ScNbNi8P (space group C2/m)
functional: ML-DFT (PBEsol)
resistivity ρ at 300 K: 31.7 μΩ·cm

Y2ScZrO5N (space group P-6m2)
functional: ML-r2SCAN meta-GGA
remark: without LO-TO splitting
top zone-centre optical mode: 727 cm^-1

MgSc2S4(100) on top of Ba2MgWO6(100)
functional: ML-r2SCAN+rVV10
remark: this method failed a lab check
work per unit area to separate the interface into two free surfaces: 1.28 J m⁻²

Co3MoN4 (space group P-43m)
functional: ML-r2SCAN meta-GGA
modulus of elasticity in shear: 55 GPa

CaVSi4O10 (space group P4/ncc)
functional: ML-HSE06 hybrid DFT
electronic part of the relative permittivity (εel): 2.58

KSnH3 (space group Pnma)
functional: ML-r2SCAN meta-GGA
static dielectric constant: 8.9

AgBiS2 (space group Pnma), Br_S
functional: ML-r2SCAN+rVV10 with HSE06 band edges
remark: further charges may be stable
charge-state transition level (+1/0) referenced to the VBM: 1.66 eV

HfTaOs4Al2 (space group P4/mmm), (112)-oriented surface
functional: ML-r2SCAN meta-GGA
work function: 4.72 eV

TiC2O2N2 (space group R-3c)
functional: ML-r2SCAN meta-GGA
static dielectric constant: 16.5

O-terminated diamond(111) contacted by ZrB2
functional: ML-r2SCAN meta-GGA
interfacial energy: -5.06 J m⁻²

TaB2(10-11) on top of GeAsSe(001)
functional: ML-r2SCAN+rVV10
remark: this method failed a lab check
work per unit area to separate the interface into two free surfaces: 0.66 J m⁻²

Al(110) on top of Ge3N4(10-10)
functional: ML-r2SCAN+rVV10
remark: this method failed a lab check
work per unit area to separate the interface into two free surfaces: 2.79 J m⁻²

Rb2ZnO2 (space group P21/c), at 300 K
functional: ML-r2SCAN meta-GGA
lattice thermal conductivity κ_pure of isotopically pure material: 0.94 W/m-K

Hf4NSi (space group P4/mcc), (001) surface
functional: ML-r2SCAN meta-GGA
work function: 4.34 eV

Mg3ZnO4 (space group P4/mmm), Al on Mg's site
functional: ML-r2SCAN with HSE06 band edges
remark: further charges may be stable
charge-state transition level (+1/0) referenced to the VBM: 4.54 eV

La2Ir2Pd (space group P4/mbm)
functional: ML-r2SCAN meta-GGA
plasma energy ħω_p: 2.61 eV

Li4La (space group P6_3/mmc)
functional: ML-r2SCAN meta-GGA
resistivity ρ at 300 K: 68 μΩ·cm

LaInO3 (space group Pnma), Co_In
functional: ML-r2SCAN with HSE06 band edges
remark: further charges may be stable
charge-state transition level (0/-1) referenced to the VBM: 2.29 eV

Ru(0001) on top of Ga2O3(0001) (corundum type)
functional: ML-r2SCAN+rVV10 with HSE06 band edges
n-SBH: 1.79 eV

Zr6AgIn (space group I4/mmm)
functional: ML-r2SCAN meta-GGA
plasma energy ħω_p: 2.96 eV

V7FeSn7Sb7PO46 (space group C2/c)
functional: ML-r2SCAN+U
bulk modulus: 206 GPa

AlP(001) contacted by Pd2Ge
functional: ML-r2SCAN with HSE06 band edges
remark: this method failed a lab check
n-SBH: 0.83 eV

Ni4Ti3Si (space group Im-3m), (110)-oriented surface
functional: ML-RPBE
DFT-RPBE adsorption energy E_ads of H: -0.69 eV